cubic BaF$_{2}$(111) on top of rhombohedral InGaZnO$_{4}$(11$\bar{2}$0) / ML-r²SCAN+rVV10 (remark: this method failed a lab check) / work of separation: 0.8 J/m²
cubic ZnSe(110) on top of tetragonal Cu$_{2}$CdSiTe$_{4}$(001) / ML-r²SCAN+rVV10 (remark: this method failed a lab check) / work of separation: 0.3 J/m²
cubic FeNi$_{3}$(100) on top of SrHI(001) [P4/nmm] / ML-r²SCAN+rVV10 (remark: this method failed a lab check) / work of separation: 0.7 J/m²
P63/mmc Pt2B(0001) on P-6m2 InSe(0001) / ML-r²SCAN+rVV10 (remark: this method failed a lab check) / work of separation: 0.9 J/m²
orthorhombic V$_{2}$B$_{3}$(010) on top of trigonal HfS$_{2}$(0001) / ML-r²SCAN+rVV10 (remark: this method failed a lab check) / work of separation: 1.9 J/m²
P63/mmc La(0001) on I4/mmm Ba4As2O(001) / ML-r²SCAN+rVV10 (remark: this method failed a lab check) / work of separation: 0.9 J/m²
F-43m CdSe(110) on Pbca ZnSb(010) / ML-r²SCAN+rVV10 (remark: this method failed a lab check) / work of separation: 0.7 J/m²
tetragonal KN$_{3}$(001) on top of orthorhombic Sr$_{2}$Ta$_{2}$O$_{7}$(010), coincidence cell 2 / ML-r²SCAN+rVV10 (remark: this method failed a lab check) / work of separation: 0.5 J/m²
cubic NdB$_{6}$(111) on top of cubic CsPbCl$_{3}$(110) / ML-r²SCAN+rVV10 (remark: this method failed a lab check) / work of separation: 0.5 J/m²
TaN(10$\bar{1}$1) [P$\bar{6}$2m] on top of rhombohedral B$_{6}$As(10$\bar{1}$1) / ML-r²SCAN+rVV10 (remark: this method failed a lab check) / work of separation: 3.0 J/m²
cubic PbSe(100) on top of orthorhombic NdGaO$_{3}$(001) / ML-r²SCAN+rVV10 (remark: this method failed a lab check) / work of separation: 0.7 J/m²
hexagonal BeO(0001)A on top of cubic CaO(100) / ML-r²SCAN+rVV10 (remark: this method failed a lab check) / work of separation: 1.6 J/m²